Predictions of a model fitted to DFT for possibly hypothetical materials (not calculations)

With ML-HSE, we obtain for Ca2Bi (I4/mmm) an estimated energy band gap of 0.20 eV.
With ML-r2SCAN+rVV10 with HSE06 band edges, we obtain for Fm-3m Al(111) on Cmc21 Si2N2O(010), fit 2 (remark: this method failed a lab check) an n-type Schottky barrier of 3.78 eV.
With ML-DD-r2SCANH with spin-orbit coupling, we obtain for CuMgSe4Zn2 (I-4) an estimated energy band gap of 0.94 eV.
With an ML model of a learned potential, we obtain for Mg0.45Al0.42La0.09Si0.04Ox glass a ρ_mass of 3.35 g cm⁻³.